Estimated by a model fitted to DFT

TaC (Fm-3m), vacancy-mediated Sb diffusion, rock-salt, on C's site, paired with a vacancy of C
functional: ML-predicted r2SCAN
hopping barrier for long-range diffusion: 4.37 eV

wurtzite ZnO, +3 state of the Fe interstitial
functional: ML-r2SCAN
migration enthalpy: 0.97 eV